Calculated results with some random noise added

approximate HSE06 run on wurtzite aluminium nitride (P6₃mc), Hf_Al–Li_Al complex finished: transition level above valence band (+1/0) = 0.44 eV
approximate HSE06 run on beta-Ga2O3 (C2/m), Ge on Ga's site next to a vacancy of Ga (remark: v_Ga can rearrange into a lower defect) finished: binding energy (positive if they attract) (Ge_Ga(+1) + v_Ga(-1) → Ge_Ga–v_Ga(0)) = 0.78 eV
approximate r²SCAN run on orthorhombic nickel monosilicide, Vac_Ni-mediated Mn_Ni diffusion finished: migration barrier (in all three dimensions) = 2.22 eV
approximate r²SCAN run on diamond-cubic elemental silicon, Vac_Si-mediated Sb_Si diffusion, q = -1 finished: migration barrier (in all three dimensions) = 0.99 eV